# Neural-network predictions for materials that may not exist (not calculations)

Within ML-r2SCAN, the (100) surface of Sr6N3ClF2 (P1) (from the bulk band edges) is found to have an ionization potential of 2.62 eV.
Ba2LuO3I (P4/nmm) was studied in ML-r2SCAN, where its mean electron mass equals 0.57 electron masses.